Machine-learning estimates for materials that may not exist (not calculations):

Formula; Space group; System; Functional; Remark; Result
HfZrCSb; #186; -; ML-DFT-r2SCAN; -; bulk modulus B 147 GPa
ordered In1.5Ga0.5O3; #206; point defect N(O); ML-DFT-HSE06; further charges may be stable; charge-state transition level (-/0) referenced to the VBM 1.9 eV
Cs2CuSnSe4; #70; -; ML-r2SCAN+rVV10; -; predicted bandgap energy 0.0 eV
Ba2BiNbO6; #148; -; ML-DFT-HSE06; -; high-frequency dielectric constant ε∞ 5.1
Rb2RuAs2; #72; -; ML-DFT (LDA); -; predicted bandgap energy 0.0 eV
amorphous Si57Zr43 oxide; -; -; ML-r2SCAN+rVV10; a learned potential made the glass; dens. 3.5 g/cc
(0001)-oriented Ra4Te3 surface; #166; -; ML-DFT-r2SCAN; -; surface formation energy 0.3 J/m²
RbNa2SbI2Cl4; #147; -; ML-r2SCAN+rVV10; -; conduction-band effective mass 1.2 m_e